Machine-learning estimates, not calculations

When a nearest-neighbor pair of a missing Cd atom and C in place of one Te atom in cubic CdTe is calculated with ML-predicted HSE06, the defect-pair binding energy for C_Te(0) + v_Cd(0) → C_Te–v_Cd(0) is 0.88 eV.

We ran ML-HSE06 on substitutional Sc on the Zr site in the first coordination shell of the Be-on-Zr substitution in monoclinic ZrO2 (P21/c) and found that its neutral-state association energy is 1.08 eV.

We ran ML-estimated HSE06 on Mo on Sn's site next to interstitial Mn in rutile SnO2 and found that its fixed-charge binding energy for Mo_Sn(+1) + Mn_i(0) → Mo_Sn–Mn_i(+1) is 0.82 eV.

When Be on Al's site next to Zn on Al's site in alpha-Al2O3 (R-3c) is calculated with ML-estimated HSE06, the binding energy of the complex formed via Be_Al(0) + Zn_Al(-1) → Be_Al–Zn_Al(-1) is 0.27 eV.